Crystal	Space group	Method	Remark	Result
Ca4MgSi2N6	Fddd	ML-DFT (r2SCAN)	-	low-frequency dielectric constant 21
Be12Sb4O21	Imm2	ML-DFT (r2SCAN)	-	predicted bandgap energy 3.4 eV
Y4Sc2Ti3N3	R-3m	ML-DFT (r2SCAN)	-	elastic shear modulus 50 GPa
orthorhombic Gd5Bi2O2	Ima2	ML-r2SCAN+rVV10	-	ωp 1.5 eV
cubic Na4BaHg3F12	Im-3	ML-DFT (r2SCAN)	-	hole effective mass mh* 11 m_0
a-Al2O3/largely disordered LuTi interface	-	ML-DFT (r2SCAN)	a learned potential made the glass; this method failed a lab check	effective gate work function φm,eff 3.3 eV
triclinic Ca2NiTe4O10Cl2	P-1	ML-r2SCAN+U	-	bulk modulus B 43 GPa
RuAl(110) bonded to Al-terminated Ti3AlC2(0001) (312 MAX structure)	-	ML-r2SCAN+rVV10	this method failed a lab check	reversible work per unit area to separate the interface into two free surfaces 4.0 J/m^2
tetragonal Rh4NdNa4As2P2O6	I4/mmm	ML-DFT (PBEsol)	-	ΔHf -1.6 eV per atom
C7H14CdMo2O11P2	P-1	ML-r2SCAN+rVV10	-	hole effective mass mh* 11 m_0
a-HfO2/AuPt interface, with 7 O/nm² at the interface	-	ML-DFT (r2SCAN)	a learned potential made the glass; this method failed a lab check	effective gate work function φm,eff 6.4 eV
amorphous Sb-Se-As (34 at.% Se and 18 at.% As, balance Sb)	-	ML-r2SCAN+rVV10	a learned potential made the glass	Young's modulus 25 GPa